Properties predicted by machine learning for possibly hypothetical materials (not simulated directly)

Crystal, Space group, System, Method, Result
MgNiSnO4, "Imma, orthorhombic", for T = 300 K, ML-r²SCAN+U, isotopically pure lattice thermal conductivity 29 W/(m K)
La2Sb3N7, "P-42_1m, tetragonal", temperature: 300, ML-r2SCAN, mean lattice thermal conductivity with one isotope of each element at 300 K by the Boltzmann equation in r2SCAN 2.8 W/(m K)
SrSO4, "Pnma, orthorhombic", -, ML-r2SCAN, mean lattice thermal conductivity with one isotope of each element at 300 K by the Boltzmann equation in r2SCAN 1.3 W/(m K)
Sm2BeGa2O7, "P-42_1m, tetragonal", for T = 300 K, ML-r2SCAN, isotopically pure lattice thermal conductivity 4 W/(m K)
Mg2ZnHgBi2S7, "P2_1/c, monoclinic", -, ML-r2SCAN, mean lattice thermal conductivity with one isotope of each element at 300 K by the Boltzmann equation in r2SCAN 1.0 W/(m K)
Ba3Al10SiO20, "C2/m, monoclinic", for T = 300 K, ML-r2SCAN, isotopically pure lattice thermal conductivity 5 W/(m K)
BaO, "P3m1, trigonal", for T = 300 K, ML-r2SCAN, isotopically pure lattice thermal conductivity 6 W/(m K)
LiYTiO4, "P4/nmm, tetragonal", for T = 300 K, ML-r2SCAN, isotopically pure lattice thermal conductivity 6 W/(m K)
ordered BaNiCl0.5Br3.5, "P2_1/m, monoclinic", for T = 300 K, ML-r²SCAN+U, isotopically pure lattice thermal conductivity 0.6 W/(m K)
Sc4Ho2O9, "P2_1/c, monoclinic", for T = 300 K, ML-r2SCAN, isotopically pure lattice thermal conductivity 2.7 W/(m K)
ordered SrCaZn0.25Hg0.75As2, "Cmm2, orthorhombic", for T = 300 K, ML-r²SCAN+rVV10, isotopically pure lattice thermal conductivity 1.0 W/(m K)
CaZrNi2BiAs, "P2_1, monoclinic", temperature: 300, ML-r2SCAN, mean lattice thermal conductivity with one isotope of each element at 300 K by the Boltzmann equation in r2SCAN 4 W/(m K)
ordered In0.5Ga0.125Al0.375P, "P1, triclinic", for T = 300 K, ML-r²SCAN+rVV10, isotopically pure lattice thermal conductivity 26 W/(m K)
CuTiO3, "R3c, rhombohedral", for T = 300 K, ML-r²SCAN+U, isotopically pure lattice thermal conductivity 7 W/(m K)
PaTa2Y3O12, "C2/c, monoclinic", temperature: 300, ML-r2SCAN, mean lattice thermal conductivity with one isotope of each element at 300 K by the Boltzmann equation in r2SCAN 4 W/(m K)
Hf2TiNi4Sb4, "I-42m, tetragonal", for T = 300 K, ML-r2SCAN, isotopically pure lattice thermal conductivity 9 W/(m K)